# Predictions of a model fitted to DFT for real and hypothetical materials

ML-r2SCAN with HSE06 band edges predicts that LaNi3 on GaN(10-10) (remark: this method failed a lab check) has an electron injection barrier of 1.09 eV.

ML-r2SCAN with HSE06 band edges predicts that the Ta2B/CdZnTe2(001) metal-semiconductor junction (remark: this method failed a lab check) has an electron injection barrier of 0.81 eV.

ML-r2SCAN with HSE06 band edges gives the AuMg3/GaAs(001) metal-semiconductor junction (remark: this method failed a lab check) an electron injection barrier of 0.51 eV.

ML-r2SCAN with HSE06 band edges gives the ZrRu2/β-Ga2O3(010) metal-semiconductor junction (remark: this method failed a lab check) an electron injection barrier of 0.21 eV.

ML-r2SCAN with HSE06 band edges predicts that the TaSi2/4H-SiC(0001) metal-semiconductor junction (remark: this method failed a lab check) has an electron injection barrier of 1.53 eV.

ML-r2SCAN with HSE06 band edges gives the PdBi2/Si(001) metal-semiconductor junction, with interfacial Pt (remark: this method failed a lab check) an electron injection barrier of 0.66 eV.

ML-r2SCAN with HSE06 band edges gives the Pd2Ga/F-terminated diamond(001) metal-semiconductor junction (remark: this method failed a lab check) an electron injection barrier of 1.40 eV.

ML-r2SCAN with HSE06 band edges gives the TaNi2/InAlAs2(001) metal-semiconductor junction (remark: this method failed a lab check) an electron injection barrier of 0.63 eV.

ML-r2SCAN with HSE06 band edges gives the YCu2/Cd2SeTe(001) metal-semiconductor junction (remark: this method failed a lab check) an electron injection barrier of -0.25 eV.

ML-r2SCAN with HSE06 band edges predicts that the V3Ir/BP(001) metal-semiconductor junction (remark: this method failed a lab check) has an electron injection barrier of 1.09 eV.

ML-r2SCAN with HSE06 band edges predicts that the Zr/Ge(001) metal-semiconductor junction (remark: this method failed a lab check) has an electron injection barrier of 0.38 eV.

ML-r2SCAN with HSE06 band edges predicts that the Gd3Si5/4H-SiC(0001) metal-semiconductor junction (remark: this method failed a lab check; 4f levels left out) has an electron injection barrier of 1.04 eV.

ML-r2SCAN with HSE06 band edges predicts that the Ca/GaN(0001) metal-semiconductor junction (remark: this method failed a lab check) has an electron injection barrier of 0.73 eV.

ML-r2SCAN with HSE06 band edges gives the YRh/GaN(0001) metal-semiconductor junction (remark: this method failed a lab check) an electron injection barrier of 0.80 eV.

ML-r2SCAN with HSE06 band edges predicts that the CoZn13/4H-SiC(0001) metal-semiconductor junction (remark: this method failed a lab check) has an electron injection barrier of 1.42 eV.

ML-r2SCAN with HSE06 band edges gives the VRh/SiGe(110) metal-semiconductor junction (remark: this method failed a lab check) an electron injection barrier of 0.73 eV.